Machine-learning estimates, not calculations

InGaZnO4 (indium gallium zinc oxide) (P2/m), Na–O defect pair (Na_Ga–O_i), ordered alloy; estimated HSE (remark: shallow levels aren't counted); (0/+1) CTL above the VBM: 0.63 eV
monoclinic zirconium oxide, Zn–Be defect pair (Zn_Zr–Be_i); ML-HSE; pair binding energy for Zn_Zr^{-2} + Be_i^{0} → (Zn_Zr–Be_i)^{-2} (positive = bound): 0.78 eV
wurtzite ZnO (P63mc), Ga on Zn's site next to interstitial Zn; estimated HSE; pair binding energy for Ga_Zn^{+1} + Zn_i^{+2} + 2 e⁻ → (Ga_Zn–Zn_i)^{+1} (positive = bound): -0.55 eV
cubic indium sesquioxide, Al–C defect pair (Al_In–C_i); ML-HSE (remark: shallow levels aren't counted); (0/+1) CTL above the VBM: 2.53 eV
2H-aluminium nitride, Si–Si defect pair (Si_Al–Si_N); estimated HSE; pair binding energy for Si_Al^{+1} + Si_N^{-1} → (Si_Al–Si_N)^{0} (positive = bound): 1.45 eV
polar orthorhombic hafnium dioxide (Pca2_1), F–Lu defect pair (F_O–Lu_Hf); ML-predicted HSE (remark: shallow levels aren't counted); (−2/0) CTL below the CBM: 0.46 eV
zinc-blende gallium(III) arsenide (F-43m), La–Te defect pair (La_Ga–Te_As); ML-predicted HSE; pair binding energy for neutral pair from neutral constituents (positive = bound): 0.05 eV
2H-WS2 (P63/mmc), Ge on W's site next to a vacancy of W; ML-HSE; pair binding energy for Ge_W^{-2} + V_W^{-1} → (Ge_W–V_W)^{-3} (positive = bound): -0.19 eV
sphalerite zinc(II) selenide, C–vacancy defect pair (C_Zn–V_Zn); surrogate HSE (remark: shallow levels aren't counted); (+1/+2) CTL above the VBM: 0.08 eV
corundum (aluminium oxide), Cd–Zn defect pair (Cd_Al–Zn_Al); estimated HSE; pair binding energy for neutral pair from neutral constituents (positive = bound): 0.32 eV
hexagonal gallium(III) nitride, Ca–Cl defect pair (Ca_Ga–Cl_N); surrogate HSE; pair binding energy for Ca_Ga^{-1} + Cl_N^{+2} → (Ca_Ga–Cl_N)^{+1} (positive = bound): 1.3 eV
HfSiO4 (I41/amd), Be on Hf's site next to a vacancy of Si; ML-estimated HSE (remark: shallow levels aren't counted); (−3/−2) CTL above the VBM: 3.04 eV
C (Fd-3m), Ga on C's site next to N on C's site; ML-estimated HSE; pair binding energy for Ga_C^{-1} + N_C^{-1} → (Ga_C–N_C)^{-2} (positive = bound): 1.02 eV
diamond-cubic elemental silicon, interstitial W diffusion, q=+1; ML-HSE; migration barrier: 1.66 eV
zinc-blende SiGe (F-43m), Ag–Ga defect pair (Ag_Ge–Ga_Si), ordered alloy; estimated HSE; pair binding energy for Ag_Ge^{-1} + Ga_Si^{-1} → (Ag_Ge–Ga_Si)^{-2} (positive = bound): -0.05 eV
β-Si3N4 (P63/m), C on Si's site next to Na on Si's site; ML-estimated HSE; pair binding energy for neutral pair from neutral constituents (positive = bound): 1.95 eV
zinc-blende indium(III) phosphide, As–As defect pair (As_In–As_In); ML-HSE; pair binding energy for As_In^{0} + As_In^{0} → (As_In–As_In)^{0} (positive = bound): 0.36 eV
α-quartz silicon dioxide (P3_221), Cu–Cu defect pair (Cu_i–Cu_i); ML-estimated HSE; pair binding energy for Cu_i^{-1} + Cu_i^{+1} → (Cu_i–Cu_i)^{0} (positive = bound): 2.58 eV
CaF2 (Fm-3m), Ge migration by the interstitial mechanism, fluorite-type, charge +4; ML-r²SCAN; migration barrier: 2.45 eV
cubic gallium(III) antimonide, Mg–vacancy defect pair (Mg_Ga–V_Ga); surrogate HSE (remark: shallow levels aren't counted); (−2/−1) CTL above the VBM: 0.22 eV
rhombohedral perovskite lanthanum aluminum oxide, Ag–N defect pair (Ag_Al–N_O); ML-estimated HSE; pair binding energy for Ag_Al^{-1} + N_O^{0} → (Ag_Al–N_O)^{-1} (positive = bound): 0.85 eV
zinc-blende cadmium(II) telluride, Mg–Si defect pair (Mg_Cd–Si_Cd); ML-estimated HSE; pair binding energy for neutral pair from neutral constituents (positive = bound): 0.15 eV
hexagonal La2O3 (P-3m1), Cd on La's site next to Y on La's site; surrogate HSE; pair binding energy for Cd_La^{-3} + Y_La^{0} → (Cd_La–Y_La)^{-3} (positive = bound): 0.18 eV
HfZrO4 (Pc), C on O's site next to interstitial Mn, an ordered alloy; ML-predicted HSE; pair binding energy for C_O^{+6} + Mn_i^{+2} → (C_O–Mn_i)^{+8} (positive = bound): -1.15 eV
diamond-cubic Ge (Fd-3m), Ag on Ge's site next to Sb on Ge's site; surrogate HSE; pair binding energy for Ag_Ge^{-2} + Sb_Ge^{+1} → (Ag_Ge–Sb_Ge)^{-1} (positive = bound): 0.81 eV
4H-SiC (P63mc), Ge on Si's site next to interstitial vanadium (V, which isn't a vacancy); ML-HSE (remark: shallow levels aren't counted); (0/+1) CTL above the VBM: 2.31 eV
BN (F-43m), Zr on B's site next to Zr on B's site; surrogate HSE; pair binding energy for neutral pair from neutral constituents (positive = bound): 1.79 eV
rutile SnO2 (P42/mnm), I on O's site next to Nb on Sn's site; estimated HSE; pair binding energy for neutral pair from neutral constituents (positive = bound): -0.18 eV
monoclinic gallia, I–O defect pair (I_O–O_i); surrogate HSE; pair binding energy for I_O^{+1} + O_i^{-2} → (I_O–O_i)^{-1} (positive = bound): 1.62 eV
fluorite-type cobalt disilicide, V_Si-mediated Ni_Si diffusion; ML-estimated r²SCAN; migration barrier: 1.72 eV
bromellite (beryllia), Br–vacancy defect pair (Br_O–V_O); ML-predicted HSE; pair binding energy for Br_O^{+1} + V_O^{0} → (Br_O–V_O)^{+1} (positive = bound): 0.68 eV
CuAu-type GaInAs2, Hf–vacancy defect pair (Hf_Ga–V_Ga), ordered alloy; ML-HSE; pair binding energy for neutral pair from neutral constituents (positive = bound): 1.13 eV